Values estimated by a neural network for real and hypothetical materials (not first-principles results):

Calculations on the Ge–Zr0.7Mg0.3O1.7 interface with ML-r2SCAN with hybrid band edges (remark: a learned potential made the glass; this method failed a lab check) yield an electron injection barrier of 2.43 eV.
Calculations on amorphous Ca0.8Si0.2O1.2 on Ga2AsP with ML-r2SCAN with hybrid band edges (remark: a learned potential made the glass; this method failed a lab check) yield an electron injection barrier of 1.52 eV.
With ML-r2SCAN with hybrid band edges, we obtain for amorphous Ga0.8Ta0.2O1.03N0.44 on GaN (remark: a learned potential made the glass; this method failed a lab check) an electron injection barrier of 0.63 eV.
With ML-r2SCAN with hybrid band edges, we obtain for the InGaAs2–Al0.5P0.5O1.22N0.52 interface (remark: a learned potential made the glass; this method failed a lab check) an electron injection barrier of 4.00 eV.
Calculations on the 4H-SiC–GeTiO4 interface with ML-r2SCAN with hybrid band edges (remark: a learned potential made the glass; this method failed a lab check) yield an electron injection barrier of 0.33 eV.
Calculations on amorphous La0.8Al0.2O1.29N0.14 on Si with ML-r2SCAN with hybrid band edges (remark: a learned potential made the glass; this method failed a lab check) yield an electron injection barrier of 1.59 eV.
With ML-r2SCAN with hybrid band edges, we obtain for the monolayer MoS2–AlLuO3 interface (remark: a learned potential made the glass; this method failed a lab check) an electron injection barrier of 2.93 eV.
Calculations on the 4H-SiC–Be2Tm2O5 interface with ML-r2SCAN with hybrid band edges (remark: a learned potential made the glass; this method failed a lab check; 4f levels left out) yield an electron injection barrier of 0.86 eV.
Calculations on the monolayer MoS2–YGaO3 interface with ML-r2SCAN with hybrid band edges (remark: a learned potential made the glass; this method failed a lab check) yield an electron injection barrier of 2.13 eV.
Calculations on amorphous Ti0.7Zr0.3O2 on Ge7Sn with ML-r2SCAN with hybrid band edges (remark: a learned potential made the glass; this method failed a lab check) yield an electron injection barrier of 1.66 eV.
Calculations on the Ga2AsP–Zr0.6Mg0.4O1.6 interface with ML-r2SCAN with hybrid band edges (remark: a learned potential made the glass; this method failed a lab check) yield an electron injection barrier of 1.43 eV.
Calculations on the Si–Co0.6Er0.4O0.91N0.39 interface with ML-r2SCAN with hybrid band edges (remark: a learned potential made the glass; this method failed a lab check; 4f levels left out) yield an electron injection barrier of 0.74 eV.
With ML-r2SCAN with hybrid band edges, we obtain for the monolayer WS2–Nb0.6Sc0.4O2.1 interface (remark: a learned potential made the glass; this method failed a lab check) an electron injection barrier of 0.52 eV.
Calculations on the monolayer MoS2–La2Sn2O7 interface with ML-r2SCAN with hybrid band edges (remark: a learned potential made the glass; this method failed a lab check) yield an electron injection barrier of 1.49 eV.
Calculations on the SiGe–Nd0.6Hf0.4O1.7 interface with ML-r2SCAN with hybrid band edges (remark: a learned potential made the glass; this method failed a lab check; 4f levels left out) yield an electron injection barrier of 2.17 eV.
With ML-r2SCAN with hybrid band edges, we obtain for amorphous Nb0.8Ta0.2O2.5 on 3C-SiC (remark: a learned potential made the glass; this method failed a lab check) an electron injection barrier of 0.77 eV.
With ML-r2SCAN with hybrid band edges, we obtain for the InGaAs2–Er0.9Ti0.1O0.94N0.4 interface (remark: a learned potential made the glass; this method failed a lab check; 4f levels left out) an electron injection barrier of 2.14 eV.
Calculations on the GaN–In0.6Ta0.4O1.9 interface with ML-r2SCAN with hybrid band edges (remark: a learned potential made the glass; this method failed a lab check) yield an electron injection barrier of -0.13 eV.
Calculations on the Si–Ge0.6Al0.4O1.1N0.47 interface with ML-r2SCAN with hybrid band edges (remark: a learned potential made the glass; this method failed a lab check) yield an electron injection barrier of 0.50 eV.
Calculations on the monolayer MoS2–Ga2Hf2O7 interface with ML-r2SCAN with hybrid band edges (remark: a learned potential made the glass; this method failed a lab check) yield an electron injection barrier of 1.48 eV.
Calculations on the 4H-SiC–Zr0.8Mg0.2O1.54N0.17 interface with ML-r2SCAN with hybrid band edges (remark: a learned potential made the glass; this method failed a lab check) yield an electron injection barrier of 0.16 eV.
Calculations on amorphous Y0.7Mg0.3O1.35 on monolayer MoS2 with ML-r2SCAN with hybrid band edges (remark: a learned potential made the glass; this method failed a lab check) yield an electron injection barrier of 3.41 eV.
Calculations on the monolayer MoS2–Al0.7Mg0.3O1.35 interface with ML-r2SCAN with hybrid band edges (remark: a learned potential made the glass; this method failed a lab check) yield an electron injection barrier of 2.66 eV.
Calculations on the 4H-SiC–Sm0.8Hf0.2O0.97N0.42 interface with ML-r2SCAN with hybrid band edges (remark: a learned potential made the glass; this method failed a lab check; 4f levels left out) yield an electron injection barrier of -0.24 eV.
Calculations on amorphous Ca0.8P0.2O1.11N0.12 on GaN with ML-r2SCAN with hybrid band edges (remark: a learned potential made the glass; this method failed a lab check) yield an electron injection barrier of 1.68 eV.
Calculations on the 3C-SiC–Tm0.5Zn0.5O0.91N0.23 interface with ML-r2SCAN with hybrid band edges (remark: a learned potential made the glass; this method failed a lab check; 4f levels left out) yield an electron injection barrier of 1.11 eV.
With ML-r2SCAN with hybrid band edges, we obtain for amorphous Ti0.8La0.2O1.9 on SiGe (remark: a learned potential made the glass; this method failed a lab check) an electron injection barrier of 0.79 eV.
With ML-r2SCAN with hybrid band edges, we obtain for the GaN–NbO1.52N0.65 interface (remark: a learned potential made the glass; this method failed a lab check) an electron injection barrier of 0.18 eV.
Calculations on amorphous Si0.9Hf0.1O2 on monolayer MoS2 with ML-r2SCAN with hybrid band edges (remark: a learned potential made the glass; this method failed a lab check) yield an electron injection barrier of 3.13 eV.
With ML-r2SCAN with hybrid band edges, we obtain for the SiGe–Hf0.9P0.1O2.05 interface (remark: a learned potential made the glass; this method failed a lab check) an electron injection barrier of 2.21 eV.
Calculations on the 4H-SiC–Ta0.7Sr0.3O2.05 interface with ML-r2SCAN with hybrid band edges (remark: a learned potential made the glass; this method failed a lab check) yield an electron injection barrier of 0.33 eV.
Calculations on the GaN–Sn0.6Sr0.4O1.6 interface with ML-r2SCAN with hybrid band edges (remark: a learned potential made the glass; this method failed a lab check) yield an electron injection barrier of -0.27 eV.